Estimates, from a fitted model

# ML-estimated fundamental band gap [eV]; ML-estimated bulk modulus [GPa]; ML-estimated static dielectric constant ε(0)
Pmn2$_{1}$ FeZn$_{2}$LiO$_{4}$, 2.7 118 9.8
Mn0.98Mg0.02I2, 4.2 18.4 7.1
Na2Ag4Pd3N12O24, 2.2 25.4 6.1
Al$_{2}$Na$_{2}$N$_{2}$O$_{7}$, 3.6 39.2 5.6
Ca0.24Zn0.76O, 3.5 116 9.6
GaTeBr$_{7}$, 2.6 9.8 6.5
CaH$_{6}$C$_{2}$S$_{4}$N$_{4}$, 3.8 12.9 5.5
RbAg3TiSe4, 1.6 25.3 7.9
ZnRb$_{2}$Te$_{2}$, 3.1 17.8 7.8
WCd$_{3}$Al$_{6}$S$_{14}$, 3.1 44.3 8.6
Mn3Zn0.85Ni0.15O7, 1.5 117 12.3
Zr3PtO7, 2.6 195 19.6
Yb$_{2}$Ru$_{0.08}$Re$_{3.92}$SO$_{14}$, 1.3 107 13.1
Pnnm Eu3In2As4, 0.27 48.7 17.8
Na$_{0.6}$MgAg$_{0.4}$F$_{3}$, 6.2 73 6.9
Nd8V2Ir4Se22S3, 0.60 79 20.4